Approximate values from a learned model for possibly hypothetical materials (not first-principles results)

Within ML-r2SCAN and r2SCAN+rVV10, Ba₃SnS₅ (Pnma) is found to have a static dielectric constant of 14.

GaAu on amorphous ZrO2 was studied in ML-r2SCAN (remark: a learned potential made the glass), where its unrelaxed work of separation equals 1.0 J/m².

CaNiCu (Cm) was studied in ML-r2SCAN, where its plasma frequency equals 3.6 eV.

1L molybdenum diselenide contacted by niobium(100) was studied in ML-r2SCAN+rVV10 with HSE06 band edges (remark: this method failed a lab check), where its electron barrier equals 0.8 eV.

Within ML-r2SCAN with HSE06 band edges, Li on Ca's site in CaSO4 (Cmcm) (in the growth that favours it most) (remark: further charges may be stable) is found to have a formation energy with Fermi level in mid gap of -0.9 eV.

Within ML-r2SCAN+rVV10, the Li₂ReBr₆ (21̄1̄6) surface (R3̄) is found to have a surface energy of 0.2 J/m2.

Within ML-r2SCAN+U+rVV10 and HSE06, FeHCl₄ (P2₁/m) is found to have a static dielectric constant of 5.4.

Within ML-r2SCAN with HSE06 band edges, an aluminum-on-germanium antisite defect in Ca₄Al₂Ge₂O₁₁ (C2) (under the most favorable growth conditions for the defect) (remark: further charges may be stable) is found to have a formation energy with Fermi level in mid gap of -0.6 eV.